Machine-learning estimates, not calculations

Within surrogate hybrid DFT (HSE06), the complex formed by Fe at an interstitial site and Ba substituting for C in 4H-SiC (P63mc, No. 186) (remark: shallow levels aren't counted) is found to have a transition level above valence band (+3/+2) of 0.17 eV. Within ML-hybrid DFT (HSE06), the complex formed by K at an interstitial site and W substituting for Hf in monoclinic HfO2 (P21/c, No. 14) is found to have a binding energy (positive if they attract) (between neutral defects) of 1.23 eV.